ML-r²SCAN+rVV10 predicts that C18H16O4S2 (P-1, #2) has a valence-band hole effective mass of 6.4 m_0. ML-r²SCAN+rVV10 predicts that Cs3Tl3Cd4Cl14 (I4mm, #107) has a valence-band hole effective mass of 1.67 m_0. ML-r²SCAN+rVV10, averaged at 300 K predicts that C4H6O4Zn (P2_1/c, #14) has an avg. m_h* of 6.6 m_0. ML-DFT (r2SCAN) predicts that Ba2AuAlO6 (Fm-3m, #225) has a valence-band hole effective mass of 2.47 m_0. ML-r²SCAN+rVV10 gives CaIn2Te4 (Cccm, #66) a valence-band hole effective mass of 0.54 m_0. ML-DFT (r2SCAN) gives Y2BeAlBO7 (P2_1, #4) a valence-band hole effective mass of 4.8 m_0. ML-r²SCAN+rVV10 predicts that C6H24F6N2O2Ru (C2/m, #12) has a valence-band hole effective mass of 44 m_0. ML-r²SCAN+rVV10 gives UBr2Cl2 (Cmmm) a valence-band hole effective mass of 7.6 m_0. ML-r²SCAN+rVV10 gives BiFeVO5 (P-1, #2) a valence-band hole effective mass of 17.7 m_0. ML-r²SCAN+rVV10 gives Cs4LiCl3F2 (P-3m1, #164) a valence-band hole effective mass of 7.4 m_0. ML-DFT (r2SCAN) predicts that Li2TbGaTi4O12 (C2/c) has a valence-band hole effective mass of 4.5 m_0. ML-r²SCAN+U gives CuVF6 (Cm, #8) a valence-band hole effective mass of 8.4 m_0. ML-r²SCAN+rVV10 predicts that FrLiTe (P4/nmm, #129) has a valence-band hole effective mass of 1.12 m_0. ML-r²SCAN+U predicts that Ca2TaCuBiO8 (P-3m1) has a valence-band hole effective mass of 3.6 m_0. ML-DFT (r2SCAN) predicts that Ag4SeS (P4mm, #99) has a valence-band hole effective mass of 0.64 m_0. ML-DFT (r2SCAN) gives CdSiMoO6 (P4_2nm, #102) a valence-band hole effective mass of 1.83 m_0.